Source of all values: a machine-learned model estimating the named method's output, not calculations or measurements. Some random noise has been added.

System: interstitial Al in the interfacial region of YSi/Ge(110) (remark: an idealized interface); functional: ML-r2SCAN; segregation energy (energy change on moving the dopant from inside the semiconductor to its most stable interface site): -2.56 eV.
In ML-r2SCAN, the segregation energy (negative when the best interface site is more stable than a site inside the semiconductor) associated with interstitial Sc placed at the Pt2Si-on-Si(111) interface (remark: an idealized interface) is -2.5 eV.
Method: ML-r2SCAN; property: segregation energy (energy change on moving the dopant from inside the semiconductor to its most stable interface site); structure: an extra Cr atom between lattice sites at the Li/Si(001) interface (remark: an idealized interface); value: about -0.4 eV.
Method: ML-r2SCAN; property: segregation energy; structure: a single Hf interstitial at the boundary between Ge(001) and a film of YSb (remark: an idealized interface); value: -1.9 eV.
For the VRh/Si(001) interface with substitutional Te on the Si site (remark: an idealized interface), the segregation energy at the ML-r2SCAN level of theory is -1.9 eV.
ML-r2SCAN puts the interface segregation energy (lowest-energy interface site minus semiconductor bulk site) for Sb substituting for Ge at an interface site in the W (bcc)/Ge(001) stack (remark: an idealized interface) at -1.1 eV.
Method: ML-r2SCAN; property: interface segregation energy (lowest-energy interface site minus semiconductor bulk site); structure: a single Sc interstitial at the interface that Si(111) forms with LaGe (remark: an idealized interface); value: about -1.66 eV.
The value we adopt for the ML-r2SCAN segregation energy (minimum dopant energy over interface sites minus its energy within the semiconductor) of the Al-on-Ge substitution at the buried interface of amorphous Sc0.9Si0.1O1.55-covered Ge(001) (remark: an idealized interface; a learned potential made the glass) is -2.3 eV.
ML-r2SCAN predicts the segregation energy for the Nb5Si3/SiGe(001) heterointerface hosting a single vanadium interstitial (remark: an idealized interface) to be -2.2 eV.
The interfacial segregation energy that ML-r2SCAN assigns to one Cu atom in an interstitial position at the buried interface of amorphous Zr0.9Y0.1O1.95-covered Si(001) (remark: an idealized interface; a learned potential made the glass) is -0.3 eV.
Within the ML-r2SCAN approximation, the interfacial segregation energy for an interstitial Mo atom at the boundary between Si(001) and a film of YPb2 (remark: an idealized interface) takes the value -2.0 eV.
For the C_i defect at the boundary between SiGe(001) and a film of Cr3Si (remark: an idealized interface), we find the ML-r2SCAN interface segregation energy (lowest-energy interface site minus semiconductor bulk site) to be -2.7 eV.
Going by ML-r2SCAN, the dopant segregation energy (best interface site relative to the semiconductor interior, negative if the interface is preferred) for one Ni atom in an interstitial position at the interface between amorphous Zr0.7La0.3O1.85 and Si(001) (remark: an idealized interface; a learned potential made the glass) should be 0.1 eV.
